- K3Sb (P63/mmc): ML-r2SCAN+rVV10 shifted to the HSE06 gap refractive index at 589 nm (along c) 3.2
- Mg$_2$Sn$_2$AsP$_3$ (C2, no. 5): ML-r2SCAN shifted to the HSE06 gap refractive index at 589 nm (along c) 3.4
- K3Mg2CoF9 (Cc): ML-r2SCAN+U shifted to the HSE06 gap refractive index at 589 nm (along c) 1.4
- RaSr$_7$Ca$_8$Cd$_8$Te$_{24}$ (Cm, no. 8): ML-r2SCAN+rVV10 shifted to the HSE06 gap refractive index at 589 nm (along c) 2.8
- Mg$_{14}$ZnFeO$_{16}$ (Pmmm, no. 47): ML-r2SCAN+U shifted to the HSE06 gap refractive index at 589 nm (along c) 1.8
- RaGe$_2$S$_4$ (I422, no. 97): ML-r2SCAN+rVV10 shifted to the HSE06 gap refractive index at 589 nm (along c) 2.6
- HfTi4Mn2CoGe2O18 (P-1): ML-r2SCAN+U shifted to the HSE06 gap refractive index at 589 nm (along c) 2.2
- Sr$_2$PuPdWO$_9$ (R$\bar{3}$, no. 148): ML-r2SCAN shifted to the HSE06 gap refractive index at 589 nm (along c) 2.7